Machine-learning estimates, not calculations

## Rh (Fm-3m), Ga migration by the vacancy mechanism, fcc, on Rh's site, paired with a vacancy of Rh
ML-DFT (r2SCAN) results
migration barrier: 1.71 eV

## WC-type TaN (P-6m2, hexagonal), diffusion of the Sn_Ta-V_Ta complex
ML-predicted DFT (r2SCAN) results
migration barrier: 3.5 eV

## bulk 2H-WSe2 (P6_3/mmc, hexagonal), interstitial Ca (Ca_i) diffusion, +2 charge state
ML-predicted hybrid DFT (HSE06) results
migration barrier: 1.42 eV

## SiC (F-43m), Mg migration by the vacancy mechanism, 3C, on C's site, paired with a vacancy of C, charge +2
estimated DFT (r2SCAN) results
migration barrier: 5.16 eV